Machine-learning estimates, not calculations

{"formula": "corundum (aluminum(III) oxide)", "case": "Hf_Al–Cl_i pair", "xc": "surrogate hybrid DFT (HSE06)", "remark": "shallow levels aren't counted", "transition level above valence band (0/-1) [eV]": 7.08}